Surrogate-model predictions

crystal, symmetry, system, method, remark, result
m-hafnium oxide, -, In at the Hf position adjacent to N in an interstitial position, ML-estimated HSE, shallow levels aren't counted, (+/0) CTL above the VBM 2.34 eV
w-aluminum nitride, -, Cl at the N position adjacent to a N vacancy defect, ML-HSE, -, binding energy (energy released on pairing) for Fermi energy at mid-gap -0.74 eV
4H-silicon carbide, -, P at the C position adjacent to Sn at the Si position, ML-HSE, -, binding energy (energy released on pairing) for neutral defects -0.24 eV
alpha-alumina, "R-3c, no. 167", Fe in an interstitial position adjacent to Na in an interstitial position, ML-estimated HSE, -, binding energy (energy released on pairing) for (Fe_i-Na_i) (q = +2) from Fe_i (q = +1) + Na_i (q = +1) -0.24 eV
germanium-I, -, substitutional Zn atom adjacent to Co in an interstitial position, ML-HSE, -, binding energy (energy released on pairing) for (Zn_Ge-Co_i) (q = -1) from Zn_Ge (q = -2) + Co_i (q = +1) 0.77 eV
SnO2, P42/mnm, "Ge migration by the interstitial mechanism, rutile, charge 0", ML-predicted r²SCAN, -, migration barrier 0.6 eV
zinc blende gallium arsenide, -, S at the As position adjacent to N in an interstitial position, ML-predicted HSE, -, binding energy (energy released on pairing) for Fermi energy at the conduction band edge 0.88 eV
rutile (titanium dioxide), -, Cl at the O position adjacent to F at the O position, ML-HSE, shallow levels aren't counted, (4+/2+) CTL below the CBM 2.99 eV